Estimates, from a fitted model

compound | ML-estimated atomic volume [Å³]
NbCo3SbAs6 | 16.5
LiMnBP2O11 | 12.5
Ge(PbSe2)2 | 28
GaSb0.9P0.1 | 28
Li3B3Fe2O9 | 9.4
FeNiAgF6 | 12.7
HoSeBr | 30
GeTe0.96S0.04 | 27
K2Ni(MnO3)2 | 13.7
AgH4Ru5N4ClO5 | 11.0
K2Hg(TeO3)2 | 17.9
Ni5V2O9.5S0.5 | 10.5
Ba2NiSe3 | 28
CeCd2 [Fd-3m, No. 227] | 26
Ca4MgB4H6Si2O18 | 9.5
LaSeBr | 30